Calculated results with some random noise added

Compound; Space group; System; Method; Remark; Result
wurtzite AlN; P63mc; complex of a Sc_Al substitution and a Si_Al substitution; approximate HSE06; -; binding energy of the -1 complex 0.62 eV
rutile SnO2; P42/mnm; complex of Al substituting for Sn and Sb on the Sn site; approximate HSE06; -; binding energy of the neutral pair 2.6 eV
rock-salt MgO; -; empty Mg lattice site in the first coordination shell of the H interstitial; approximate HSE06; -; complex binding energy with E_F at mid-gap 2.82 eV
4H-SiC; -; Ga_Si-Mg_Si pair; approximate HSE06; -; binding energy (positive if they attract) (Ga_Si(-1) + Mg_Si(0) → Ga_Si–Mg_Si(-1)) -0.34 eV
CuAu-I ordered InGaAs2; -; Zn_Ga-V_As pair, an ordered alloy; approximate HSE06; -; binding energy (positive if they attract) (Fermi level at mid-gap) 0.34 eV
diamond cubic Si; Fd-3m; Co_i defect and a single Al atom replacing Si on neighbouring sites; approximate HSE06; -; complex binding energy, Al_Si(-1) + Co_i(+1) → Al_Si–Co_i(0) 0.46 eV
β-Ga2O3; C2/m; nearest-neighbour pair of S on the O sublattice and a single Ti atom replacing Ga; approximate HSE06; -; binding energy for S_O(0) + Ti_Ga(+1) → S_O–Ti_Ga(+1) -0.13 eV
monoclinic HfO2; -; complex of sulfur in place of one oxygen atom and sulfur on the oxygen site; approximate HSE06; a level of S_O–S_O may be missing; binding energy (positive if they attract) (between neutral defects) 0.12 eV